Q: What does ML-r²SCAN give for monoclinic TiFe2CoNiIr (Cm)?
A: The bulk modulus is 198 GPa.

Task: estimate the ML-r2SCAN+rVV10 with HSE06 band edges result for the CsCl-type NdCd(100)/tetragonal AgIn5Se8(001) contact (remark: this method failed a lab check; 4f levels left out).
Answer: electron barrier 0.54 eV

Task: estimate the ML-r²SCAN result for Se3PtSn3Si2 (P-62m).
Answer: bulk modulus 65 GPa

Task: estimate the ML-r²SCAN result for tetragonal Pr3Cr2As3Ir5 (I4_1/amd) (remark: 4f levels left out).
Answer: predicted band gap 0.00 eV

Task: estimate the ML-r²SCAN result for an amorphous SiO2/HfO2 stack with an oxide layer whose cations are 75% lanthanum and 25% europium (remark: a learned potential made the glass; this method failed a lab check; the HfO2 is largely crystalline).
Answer: threshold shift -0.597 V

Q: What does ML-r²SCAN give for tetragonal VCr4Mn5 (P4/mmm)?
A: The predicted band gap is 0.00 eV.

Q: What does ML-r²SCAN give for triclinic Gd(NO3)3·6H2O (P-1)?
A: The energy of formation is -1.09 eV per atom.

Q: What does ML-r²SCAN give for ZnS(001) covered by VN?
A: The interface energy is 0.67 J/m².

Task: estimate the ML-r²SCAN result for RbPaPuO6 (Imma).
Answer: mean lattice thermal conductivity with one isotope of each element at 300 K by the Boltzmann equation in r2SCAN 1.96 W/(m K)

Q: What does ML-r2SCAN+rVV10 give for bilayer ThNCl (remark: this method failed a lab check)?
A: The work of separation is 0.422 J/m².

Task: estimate the ML-r²SCAN result for monoclinic Sc3HfSi2Pa6 (C2/m).
Answer: energy of formation -0.21 eV per atom

Task: estimate the ML-r²SCAN result for c-BN(110) covered by AuPb3.
Answer: interface energy 3.43 J/m²

Task: estimate the ML-r²SCAN result for Si24.6Al8.5Sr2.5O64.4 glass (remark: a learned potential made the glass).
Answer: formation energy -3.00 eV/atom

Task: estimate the ML-HSE result for Ca2BiTaO6 (Cmc21).
Answer: electronic permittivity 3.57

Q: What does ML-r²SCAN give for a neutral C vacancy in Hf2WC3 (P-3m1) (C-rich)?
A: The defect formation energy is 0.30 eV.

Task: estimate the ML-r²SCAN result for La23.6Al8.8Y7.6O60 glass (remark: a learned potential made the glass).
Answer: static dielectric constant 21.3